Estimates for ideal, clean interfaces

Q: What does ML-r²SCAN+rVV10 give for tetragonal Zr9S2(001)/cubic NbN(100)?
A: The W_sep is 3.53 J m⁻².

Q: What does ML-r²SCAN+rVV10 give for cubic PtAs2(110)/orthorhombic Sc2Te3(001)?
A: The W_sep is 1.08 J m⁻².

Q: What does ML-r²SCAN+rVV10 give for a Tl(0001) coating on orthorhombic perovskite-structured LaScO3(001) (remark: this method failed a lab check: a work of adhesion's change between two substrates)?
A: The W_sep is 0.59 J m⁻².

Q: What does ML-r²SCAN+rVV10 give for orthorhombic LaScO3(001)/cubic GaAs(110)?
A: The W_sep is 1.32 J m⁻².

Task: estimate the ML-r²SCAN+rVV10 result for R-3m KLaO2(10-14) on Cmc21 K2S3(010).
Answer: W_sep 0.6 J m⁻²

Q: What does ML-r²SCAN+rVV10 give for hexagonal TaGe2(0001)/cubic ThTe(111)?
A: The W_sep is 2.51 J m⁻².

Q: What does ML-r²SCAN+rVV10 give for P63/mmc Ru(10-10) on Fm-3m Co2MnSn(100)?
A: The W_sep is 5.01 J m⁻².

Task: estimate the ML-r²SCAN+rVV10 result for cubic Cu3Au(100)/tetragonal TaBO4(110) (remark: this method failed a lab check: work of separation).
Answer: W_sep 1.29 J m⁻²

Q: What does ML-r²SCAN+rVV10 give for monoclinic Pd5B2(100)/tetragonal Nb5Ge3(101)?
A: The W_sep is 3.65 J m⁻².

Q: What does ML-r²SCAN+rVV10 give for Pm-3m CsBr(100) on Imma Zn2SnO4(001) [spinel (100)]?
A: The W_sep is 0.48 J m⁻².

Task: estimate the ML-r²SCAN+rVV10 result for hexagonal VB2(10-11)/monoclinic Ca3WO6(10-1) (remark: this method failed a lab check: work of separation).
Answer: W_sep 1.25 J m⁻²

Task: estimate the ML-r²SCAN+rVV10 result for Pm-3m SrHg(100) on Fm-3m Au(111).
Answer: W_sep 2.29 J m⁻²

Q: What does ML-r²SCAN+rVV10 give for hexagonal Hf5Ge3(0001)/cubic ScPt(111)?
A: The W_sep is 4.11 J m⁻².

Task: estimate the ML-r²SCAN+rVV10 result for Pnma PtSi(100) on Pnma HfSi(001).
Answer: W_sep 2.81 J m⁻²

Task: estimate the ML-r²SCAN+rVV10 result for P6222 NbSi2(0001) on P63/mmc BN(0001) (remark: this method failed a lab check: work of separation).
Answer: W_sep 0.47 J m⁻²

Q: What does ML-r²SCAN+rVV10 give for Pm-3m TiTc(110) on Im-3m Cs(111)?
A: The W_sep is 0.76 J m⁻².

Task: estimate the ML-r²SCAN+rVV10 result for cubic Au(111)/rhombohedral RbLaSe2(0001) (remark: this method failed a lab check: work of separation).
Answer: W_sep 0.36 J m⁻²

Task: estimate the ML-r²SCAN+rVV10 result for tetragonal CoPt(101)/orthorhombic MgGeN2(100) (remark: this method failed a lab check: work of separation).
Answer: W_sep 1.92 J m⁻²

Q: What does ML-r²SCAN+rVV10 give for Cu(111) on B-ended TiB2(0001) (aluminium diboride structure) (remark: this method has passed no lab check, and failed one on pairs that react)?
A: The W_sep is 4.1 J m⁻².

Task: estimate the ML-r²SCAN+rVV10 result for tetragonal Ti3Ge(101)/hexagonal Zr(10-11).
Answer: W_sep 3.57 J m⁻²

Task: estimate the ML-r²SCAN+rVV10 result for hexagonal NbN(10-11)/cubic LiZn(111).
Answer: W_sep 2.53 J m⁻²

Task: estimate the ML-r²SCAN+rVV10 result for cubic InSb(110)/orthorhombic BaMgF4(010).
Answer: W_sep 0.21 J m⁻²

Q: What does ML-r²SCAN+rVV10 give for hexagonal Zr5Si3(0001)/cubic MgPd(111)?
A: The W_sep is 3.9 J m⁻².

Q: What does ML-r²SCAN+rVV10 give for cubic Co2MnSi(111)/cubic Co2MnAl(100)?
A: The W_sep is 4.65 J m⁻².

Q: What does ML-r²SCAN+rVV10 give for orthorhombic Ga(001)/orthorhombic ZrPtGe(001)?
A: The W_sep is 2.58 J m⁻².

Task: estimate the ML-r²SCAN+rVV10 result for Fm-3m PtIn2(110) on Im-3m V(110).
Answer: W_sep 3.22 J m⁻²

Task: estimate the ML-r²SCAN+rVV10 result for tetragonal NbGa3(001)/hexagonal MnAs(10-10).
Answer: W_sep 2 J m⁻²

Q: What does ML-r²SCAN+rVV10 give for cubic TaN(100)/rhombohedral GeSb2Te4(0001) (remark: this method failed a lab check: work of separation)?
A: The W_sep is 0.86 J m⁻².

Q: What does ML-r²SCAN+rVV10 give for cubic YP(100)/cubic SrPd2(100)?
A: The W_sep is 1.79 J m⁻².

Task: estimate the ML-r²SCAN+rVV10 result for cubic LuPd(110)/monoclinic Al2O3(100) (remark: this method failed a lab check: work of separation).
Answer: W_sep 0.91 J m⁻²

Q: What does ML-r²SCAN+rVV10 give for a CuZn(110) coating on Sr-ended orthorhombic perovskite-structured SrHfO3(010) (remark: this method failed a lab check: a work of adhesion's change between two substrates)?
A: The W_sep is 1.05 J m⁻².

Task: estimate the ML-r²SCAN+rVV10 result for rhombohedral CuGaO2(01-12)/rhombohedral CuAlO2(01-12).
Answer: W_sep 2.31 J m⁻²